Approximate values from a learned model for known or invented materials

At the ML-r²SCAN level, the Ru–Nb antisite pair in Zr₂Nb₃Ru in P6₃/mmc (charge: 0) shows an E_f (close antisite pair) of 0.5 eV.
At the ML-r²SCAN level, Mo and Sc on each other's sites in ScSiNiMoPt in P63/mmc (charge: 0) shows an E_f (close antisite pair) of 1.5 eV.
According to ML-r²SCAN, In and Ti on each other's sites in TiIn2 in Cmmm (charge: 0) has an E_f (close antisite pair) of 1.5 eV.
According to ML-r²SCAN, the Hg–Sn antisite pair in CaHgSn in P6₃mc (charge: 0) has an E_f (close antisite pair) of 0.6 eV.
According to ML-r²SCAN, the Ba–Sb antisite pair in Ba₂PrSbO₆ in Fm3̄m (charge: 0) has an E_f (close antisite pair) of 6.4 eV.
According to ML-r²SCAN, the In–Cu antisite pair in La₂Cu₂In in C2/c (charge: 0) has an E_f (close antisite pair) of 0.7 eV.
At the ML-r2SCAN+rVV10 level, Bi and Sn on each other's sites in Bi2Sn3Te6 in R3m (charge: 0) shows an E_f (close antisite pair) of -0.2 eV.
According to ML-r²SCAN, the Sn–Ni antisite pair in SrNiSn₄ in Cmcm (charge: 0) has an E_f (close antisite pair) of 1.6 eV.
At the ML-r²SCAN level, the Ge–Ca antisite pair in Ca₉Ta₅Ga₁₂Ge₂₂ in C2/m (charge: 0) shows an E_f (close antisite pair) of 1.9 eV.
According to ML-r²SCAN, Al and Sn on each other's sites in Mg2AlSn in P4/mmm (charge: 0) has an E_f (close antisite pair) of 0.0 eV.
According to ML-r2SCAN+U, Zn and Pt on each other's sites in ZnPt3O6 in Cmmm (charge: 0) has an E_f (close antisite pair) of 0.9 eV.
At the ML-r²SCAN level, Ge and Al on each other's sites in Ti6AlGe in P-6m2 (charge: 0) shows an E_f (close antisite pair) of 0.3 eV.
At the ML-r²SCAN level, Ge and Sr on each other's sites in Sr7GeS4O5 in Pnnm (charge: 0) shows an E_f (close antisite pair) of 4.5 eV.
According to ML-r²SCAN, the Fe–V antisite pair in V₆FeAl in Amm2 (charge: 0) has an E_f (close antisite pair) of -0.2 eV.
At the ML-r2SCAN+rVV10 level, the Bi–Nd antisite pair in BiNd₇Te₁₂ in C2/m (charge: 0) shows an E_f (close antisite pair) of 0.1 eV.
According to ML-r²SCAN, the Na–Nb antisite pair in Na₇NbO₆ in R3 (charge: 0) has an E_f (close antisite pair) of 2.1 eV.